All values below are estimates from a machine-learned model of what the named method would give, not calculations or measurements. Some random noise has been added.

Note that the estimated r2SCAN meta-GGA best-site segregation energy (interface minus semiconductor interior) for an interface between AuZn and Ge (001) containing one Zr atom in an interstitial position (remark: an idealized interface) is about -1.98 eV.
Estimated r2SCAN meta-GGA | a single O interstitial at the Mg$_{2}$La/Si (111) interface (remark: an idealized interface) | segregation energy (best interface site versus semiconductor bulk, negative values favour pile-up) | -1.61 eV
Modelling a single Co interstitial sitting between the CaGe$_{2}$ film and the Si (111) surface (remark: an idealized interface) with estimated r2SCAN meta-GGA, one finds that the interfacial segregation energy (energy at the preferred interface site, taking the semiconductor interior as zero) is about -1.07 eV.
Our estimated HSE06 hybrid DFT estimate of the binding energy E<sub>b</sub> for neutral pair from neutral constituents (energy cost of separating the pair) for Bi on Si's site next to P on Ge's site in zinc-blende SiGe (F-43m, an ordered alloy) is 0.4 eV.
If you need the Eb for neutral defects (positive means attraction) for the C_O–Moᵢ complex in rutile tin dioxide (#136), estimated HSE06 hybrid DFT gives 4.5 eV.
In estimated r2SCAN meta-GGA, the work of adhesion (energy per area to part the interface into relaxed surfaces, leaving the impurity where the energy is lower) associated with a layer of Pb (111) on a substrate of baddeleyite-type ZrO$_{2}$ ($\bar{1}$11) with 7.5e14 atoms/cm² of Al sandwiched between them (remark: not checked against measurements) is 1.0 J/m².
Estimated r²SCAN+rVV10 puts the relaxed separation energy per unit area for Pt (111) on CaF$_{2}$ (111) with P at an areal density of 9.0 nm^-2 between them (remark: this method failed a lab check: a work of adhesion's change between two substrates) at about 0.52 J/m².
What does estimated HSE06 hybrid DFT give for the pairing energy (positive = bound) for neutral defects of the boron–magnesium complex (Bᵢ–Mg_Si) in zinc-blende Si₀.₅Ge₀.₅ (F-43m, ordered alloy structure)? 1.6 eV.
Estimated segregation energy per dopant atom for the Ti_i defect at the interface of Y$_{0.8}$Al$_{0.2}$O$_{1.5}$ on Si (001) (remark: an idealized interface; a learned potential made the glass) (estimated r2SCAN meta-GGA): about -0.8 eV.
Here the relaxed film-substrate work of separation for the Pt (001)-on-α-cristobalite-type SiO$_{2}$ (101) interface carrying 5.7e14 atoms/cm² of F (remark: this method failed a lab check: a work of adhesion's change between two substrates) is given by estimated r²SCAN+rVV10 as about 0.4 J/m².
Density functional theory with estimated r2SCAN meta-GGA puts the interface segregation energy (referenced to the dopant inside the semiconductor, negative if the best interface site attracts it) for Pt$_{2}$Ge on Si (111) with H at an interstitial site at the interface (remark: an idealized interface) at -0.92 eV.
Going by estimated r2SCAN meta-GGA, the relaxed film-substrate work of separation for Li (110) on N-terminated Ta$_{2}$N ($\bar{1}$2$\bar{1}$1) with 3.9e14 atoms/cm² of F trapped beneath the film (remark: not checked against measurements) should be 2.19 J/m².
Result for LaB$_{6}$ (111) coated with Pb (001), with 7.4 Cl atoms per square nanometre at the boundary (remark: not checked against measurements), estimated r2SCAN meta-GGA level, impurity-modified work of separation: 0.43 J/m².
Turning to a substitutional manganese dopant neighboring a substitutional iron dopant in Ge, the estimated HSE06 hybrid DFT binding energy for neutral pair from neutral constituents (energy cost of separating the pair) amounts to 1.5 eV.
For the Ru (0001)/Sr-terminated SrSnO$_{3}$ (010) boundary decorated with P at 3.1 atoms per nm² (remark: this method failed a lab check: a work of adhesion's change between two substrates), the interfacial work of separation (both surfaces relaxed, impurity retained by the one that binds it more strongly) at the estimated r²SCAN+rVV10 level of theory is 1.26 J/m².
The value we adopt for the estimated HSE06 hybrid DFT trapping energy (energy released when the neutral cluster binds one more neutral interstitial) of Ti at an interstitial site held at the vacancy-centred ZnV cluster in Si is 2.7 eV.
